Machine-learning estimates, not calculations

Task: estimate the ML-predicted HSE06 result for Ag on Si's site next to a vacancy of Si in silicon.
Answer: binding energy evaluated at mid-gap 3.18 eV

Q: What does estimated HSE06 give for a nearest-neighbor pair of tungsten substituting for germanium and a fluorine atom occupying an oxygen site in rutile GeO2?
A: The stabilization energy of the pair in F_O(+1) + W_Ge(+1) → F_O–W_Ge(+2) is -0.38 eV.

Task: estimate the ML-HSE06 result for the Al_In-F_O complex in crystalline InGaZnO4, with Ga and Zn ordered in rows.
Answer: reaction energy gain for Al_In(0) + F_O(+1) → Al_In–F_O(+1) 0.2 eV

Q: What does estimated HSE06 give for Al on In's site next to N on P's site in zinc-blende InP?
A: The energy lowering upon pairing, Al_In(0) + N_P(0) → Al_In–N_P(0) is 0 eV.

Task: estimate the ML-predicted HSE06 result for the Te_C-Fe_i pair in 4H-SiC.
Answer: binding energy for E_F pinned at the valence band's top -1.35 eV

Task: estimate the ML-HSE06 result for the nearest-neighbour pair of Nb substituting for Mg and a single Ti atom replacing Mg in rock-salt MgO.
Answer: binding energy (positive if they attract) (Nb_Mg(+1) + Ti_Mg(+1) → Nb_Mg–Ti_Mg(+2)) -0.22 eV

Task: estimate the ML-estimated HSE06 result for the N interstitial as a nearest neighbour of a single Y atom replacing Al in α-Al2O3.
Answer: complex binding energy for total charge -1 0.35 eV

Q: What does surrogate HSE06 give for a nearest-neighbor pair of Sc replacing a C atom and B substituting for C in diamond?
A: The energy lowering upon pairing, B_C(-1) + Sc_C(+1) + h⁺ → B_C–Sc_C(+1) is 2.91 eV.

Q: What does ML-predicted HSE06 give for Li on Zn's site next to Mn on Zn's site in wurtzite ZnO?
A: The association energy for Li_Zn(-1) + Mn_Zn(+2) → Li_Zn–Mn_Zn(+1) is 1.11 eV.

Q: What does ML-estimated HSE06 give for the Ca_Ga-Ga_N complex in wurtzite GaN (space group P63mc)?
A: The charge-conserving binding energy for Ca_Ga(-1) + Ga_N(+2) → Ca_Ga–Ga_N(+1) is 1.86 eV.

Task: estimate the surrogate HSE06 result for a complex of zirconium-site tungsten and vanadium at an interstitial site in monoclinic zirconium dioxide.
Answer: association energy for Fermi energy at the conduction band edge (energy cost of separating the pair) 0.91 eV

Q: What does ML-HSE06 give for a nearest-neighbor pair of Cl replacing an O atom and Al replacing a Sn atom in rutile SnO2?
A: The binding energy for E_F pinned at the conduction band's bottom is 1.1 eV.